Estimates, from a fitted model

Columns: ML-estimated band gap [electron-volts]; ML-estimated average atomic volume [Å³]; ML-estimated formation energy [eV/at.]
Rb2SnBr3.85I2.15, 1.90 37.6 -1.26
Te0.55Se0.45, 0.93 29.9 -0.02
Ag6.79Li0.21PSe6, 1.25 22.5 -0.19
SrAg2S2, 2.10 22.1 -1.05
In2Bi3S7I, 1.56 25.4 -0.50
KGaS1.59Se0.41, 3.16 25.4 -1.24
Y5Cu6O4S7 (Imma), 2.33 16.15 -2.01
SrSnCu2Se4, 1.59 25.1 -0.82